neodymium magnesium sulfide Nd2Mg5S8 (#10) by ML-r2SCAN meta-GGA (remark: 4f levels left out) → predicted energy band gap 2.01 eV
calcium metaborate(I), (310) facet, from the bulk band edges by ML-HSE06 hybrid DFT → E_vac − E_VBM 7.85 eV
In3SbO3 (P3m1), (0001) surface by ML-r2SCAN+rVV10 → E_surf 0.47 J m-2
amorphous Ta-Si-Zr-P-O (cation ratio Ta:Si:Zr:P = 60:18:11:11) by ML-r2SCAN+rVV10 (remark: a learned potential made the glass) → density (d) 5.78 g/cc